AuSrAs₂ (Cmcm, orthorhombic) by ML-r²SCAN => elastic stiffness C11 94 GPa
Al₂Pd₃PtY₂ (P3m1, trigonal) by ML-r²SCAN => elastic stiffness C11 183 GPa
Rh₅Mn (Amm2, orthorhombic) by ML-r²SCAN => elastic stiffness C11 400 GPa
K3Ag2PdF9 (P2221) by ML-r²SCAN => elastic stiffness C11 58 GPa